Rough figures, taken from calculations and perturbed at random.

The approximate r2SCAN+rVV10 with HSE06 band edges data give the Schottky barrier Φn for the CoAl (110)/GaAs (110) interface (remark: this method failed a lab check: a barrier's change between two metals on one substrate) as about 0.0 eV.
Q: What is the approximate HSE06 with spin–orbit coupling conduction band lineup (Hg0.125Zn0.125Mg0.75Te measured from In0.625Al0.375Sb) for In0.625Al0.375Sb/Hg0.125Zn0.125Mg0.75Te on InSb(110) (remark: this method failed a lab check: barrier for electrons)? A: about 0.36 eV.
If you need the free energy of grain boundary segregation for Br in Co at 550 K, approximate r²SCAN gives about -1.71 eV.
Here the complex binding energy ((Sc_{Hf}-Sn_{Hf})^{-1} formed from Sc_{Hf}^{-1} + Sn_{Hf}^{0}, positive = bound) for the Sc-Sn pair (Sc_{Hf}–Sn_{Hf}) in monoclinic HfO2 is given by approximate HSE06 as -0.22 eV.
Approximate r²SCAN | Bi_Ge or Bi_Si at the Si0.5Ge0.5/Si(111) interface (1.95·10¹⁴ at./cm²) (remark: the alloy is an ordered stand-in) | partition energy ΔE_part (Si0.5Ge0.5 − Si) | about 0.0 eV
What does approximate r2SCAN+rVV10 with HSE06 band edges give for the valence band lineup (Zn2SnO4 measured from ZnRh2O4) of the Zn2SnO4 (001) [spinel (100)]/ZnRh2O4 (100) heterojunction? -0.78 eV.
Based on approximate r2SCAN+rVV10, the work of interfacial separation per unit area for CuZn (110) on a WB (112) substrate is estimated at about 3.84 J/m^2.
For vacancy-mediated Re diffusion on the Al sublattice in fcc Al (remark: The lowest form has the vacancy as far from the guest as the definition allows, so they may repel, and be kept together only by the definition), approximate r²SCAN gives the diffusion activation energy Q as 4.0 eV.
